Task: estimate the ML-HSE06 on a learned potential's paths result for V<sub>Ra</sub> migration in Ra<sub>2</sub>HfPbO<sub>5</sub> in Aea2 (ion charge: 2, path: the easiest).
Answer: migration energy ΔE<sub>m</sub> 2.01 eV

Q: What does ML-HSE06 on a learned potential's paths give for V<sub>Se</sub> migration in Te<sub>16</sub>SeO<sub>47</sub> in C2 (ion charge: 2, path: the easiest)?
A: The migration energy ΔE<sub>m</sub> is 3.07 eV.

Q: What does ML-r²SCAN+U on a learned potential's paths give for Fe interstitial migration in FeV<sub>2</sub>O<sub>6</sub> in Pbcn (ion charge: 2, path: the easiest)?
A: The migration energy ΔE<sub>m</sub> is 1.37 eV.

Q: What does ML-r²SCAN+rVV10 on a learned potential's paths give for Ba interstitial migration in Ba<sub>5</sub>AuBi<sub>3</sub> in P6<sub>3</sub>/mcm (path: the easiest)?
A: The migration energy ΔE<sub>m</sub> is 0.40 eV.